ML-DFT (r2SCAN) predicts that LaPd5Zn2 (P4/mmm) has a reflectance (550 nm) of 52.4 %. ML-DFT (r2SCAN) gives CeSc2Ba (P63/mmc) a largest atomic moment of 0.66 μB. ML-DFT (r2SCAN) predicts that DyMo2Si2 (I4/mmm) has an elastic constant (C12) of 161 GPa. ML-r²SCAN+rVV10 gives La3PTe2 (P-3m1) a Debye temperature of 248 K.